A fitted model's guesses:

Pa2SnP2 (space group I4/mmm) was studied in ML-r2SCAN, where its estimated bandgap energy equals 0.0 eV.
Within ML-r²SCAN+rVV10, HgGa2SnAsP3 (space group Cm, #8) is found to have an estimated bandgap energy of 0.6 eV.